Estimates from a network trained on simulations for possibly hypothetical materials (not calculations)

Compound  Space group  Method  Remark  Highest zone-center phonon frequency [cm-1]
Y2IrAl  P21/m, #11  ML-DFT-r2SCAN  without LO-TO splitting  293
HfZrTi2O8  Cc, #9  ML-DFT-r2SCAN  without LO-TO splitting  803
Mg2C  R-3m, #166  ML-r²SCAN+rVV10  without LO-TO splitting  514
Ca2HfRuS6  P21/c  ML-PBEsol+U  without LO-TO splitting  392
Hf2Ti9Be2H12O17  P21/c, #14  ML-r²SCAN+U+rVV10  without LO-TO splitting  2467
MgTiHf2  Fm-3m  ML-DFT-r2SCAN  without LO-TO splitting  250
SrAuSb3  Cmcm, #63  ML-DFT-r2SCAN  without LO-TO splitting  166
TaIO5  Pm, #6  ML-DFT-r2SCAN  without LO-TO splitting  931